Estimated by a model fitted to DFT

1. hexagonal BaAg5(10-10) grown on orthorhombic Y3Ge5(010): ML-r²SCAN+rVV10 work of separation 1.48 J/m²
2. fcc Cu(111) grown on orthorhombic Pd3B(001): ML-r²SCAN+rVV10 work of separation 3.23 J/m²
3. tetragonal Mo2B(001) grown on cubic KMgF3(110): ML-r²SCAN+rVV10 (remark: this method failed a lab check: work of separation) work of separation 0.71 J/m²
4. hexagonal Mg(0001) grown on cubic Ba3SnO(110): ML-r²SCAN+rVV10 work of separation 0.67 J/m²
5. Cu(111) on top of SrO(110): ML-r²SCAN+rVV10 (remark: this method failed a lab check: a work of adhesion's change between two substrates) work of separation 1.26 J/m²
6. rhombohedral Pd20Te7(11-20) grown on cubic Ir(100): ML-r²SCAN+rVV10 work of separation 3.71 J/m²
7. tetragonal Sr2Nb5O9(001) grown on hexagonal YCuO2(11-20): ML-r²SCAN+rVV10 (remark: this method failed a lab check: work of separation) work of separation 1.64 J/m²
8. orthorhombic Cu3Ge(001) grown on rock-salt NaH(100): ML-r²SCAN+rVV10 (remark: this method failed a lab check: work of separation) work of separation 0.62 J/m²
9. Fm-3m Ni(100) on Im-3m Li(100): ML-r²SCAN+rVV10 work of separation 2.62 J/m²
10. rutile IrO2(110) grown on SiC(100) (F-43m): ML-r²SCAN+rVV10 (remark: this method failed a lab check: work of separation) work of separation 4.25 J/m²
11. cubic YNiBi(100) grown on cubic Li2AgSb(100): ML-r²SCAN+rVV10 work of separation 1.74 J/m²
12. I4/mcm Ta5Si3(110) on P213 RuGe(110): ML-r²SCAN+rVV10 (remark: this method failed a lab check: work of separation) work of separation 4.27 J/m²
13. F-43m VFeSb(110) on Pm-3m SrZrO3(110): ML-r²SCAN+rVV10 work of separation 2.14 J/m²
14. hexagonal Co(10-10) grown on rhombohedral NaTmS2(0001): ML-r²SCAN+rVV10 (remark: this method failed a lab check: work of separation) work of separation 0.96 J/m²
15. half-Heusler LiZnN(110) grown on monoclinic TiS3(10-1): ML-r²SCAN+rVV10 work of separation 1.43 J/m²
16. monoclinic Ga4GeO8(20-1) grown on cubic ZnS(100): ML-r²SCAN+rVV10 work of separation 0.52 J/m²
17. P-3m1 Nd2O2Se(01-11) on Pna21 MgSiN2(100): ML-r²SCAN+rVV10 work of separation 1.5 J/m²
18. cubic LaNi2(100) grown on tetragonal Ca3BN3(110): ML-r²SCAN+rVV10 (remark: this method failed a lab check: work of separation) work of separation 1.63 J/m²
19. orthorhombic TlF(001) grown on orthorhombic BaSiO3(001): ML-r²SCAN+rVV10 work of separation 0.5 J/m²
20. orthorhombic Ir3Si4(100) grown on orthorhombic SrHfO3(010): ML-r²SCAN+rVV10 (remark: this method failed a lab check: work of separation) work of separation 1.79 J/m²
21. Fddd TiSi2(111) on Pm-3m LaMg(110): ML-r²SCAN+rVV10 work of separation 2.46 J/m²
22. monoclinic HfS3(001) grown on tetragonal HfO2(001): ML-r²SCAN+rVV10 work of separation 0.36 J/m²
23. monoclinic Pt3Si(110) grown on Ruddlesden-Popper Ca3Ti2O7(110): ML-r²SCAN+rVV10 (remark: this method failed a lab check: work of separation) work of separation 1.32 J/m²
24. bcc W(110) grown on SnSe(010) (Cmcm): ML-r²SCAN+rVV10 (remark: this method failed a lab check: work of separation) work of separation 1.88 J/m²
25. cubic LaNi2(100) grown on bcc Li(110): ML-r²SCAN+rVV10 work of separation 1.52 J/m²
26. Pm-3n Nb3Pt(110) on Ama2 Sr2GeSe4(010): ML-r²SCAN+rVV10 (remark: this method failed a lab check: work of separation) work of separation 2.14 J/m²
27. cubic SrMg(111) grown on orthorhombic ScAlN2(100) [wurtzite (11-20)]: ML-r²SCAN+rVV10 (remark: this method failed a lab check: work of separation) work of separation 1.75 J/m²
28. hexagonal Ti2GaC(10-10) grown on tetragonal ScVO4(100): ML-r²SCAN+rVV10 (remark: this method failed a lab check: work of separation) work of separation 1.19 J/m²
29. pyrite-type PdAs2(110) grown on hexagonal Re(10-10): ML-r²SCAN+rVV10 work of separation 3.04 J/m²
30. L12 VIr3(110) grown on cubic Mo3Ge(100): ML-r²SCAN+rVV10 work of separation 5.5 J/m²
31. TiSi2(021) (Cmcm) grown on cubic LuRh2(110): ML-r²SCAN+rVV10 work of separation 4.3 J/m²
32. delafossite CuCrO2(1-102) grown on tetragonal SnO2(101): ML-r²SCAN+rVV10 work of separation 1.39 J/m²